Learned estimates of DFT results for known or invented materials (not first-principles results):

1. Sr3Ru4Zn4 [C2/m]: ML-r2SCAN shear modulus μ 28.5 GPa
2. MgHf3Zr2N6 [C2/m]: ML-r2SCAN shear modulus μ 170 GPa